Surrogate-model predictions

wurtzite AlN, oxygen replacing a nitrogen atom next to zirconium at an aluminum site
functional: ML-predicted HSE06
energy released by the reaction O_N(-1) + Zr_Al(0) → O_N–Zr_Al(-1): 1.57 eV

monoclinic HfO2, one Ba atom in place of a host Hf atom in the first coordination shell of O at an interstitial site
functional: ML-HSE06
energy lowering upon pairing, Ba_Hf(0) + O_i(0) → Ba_Hf–O_i(0): 1.6 eV

zinc-blende GaAs, Li interstitial next to a Li atom at an interstitial site
functional: ML-estimated HSE06
binding energy of the complex formed via Li_i(+1) + Li_i(+1) → Li_i–Li_i(+2): -0.3 eV

InGaZnO4 (P2/m), complex of Al substituting for Ga and Sn at a Zn site, an ordered alloy
functional: ML-predicted HSE06
binding energy (positive if they attract) (between neutral defects): 0.02 eV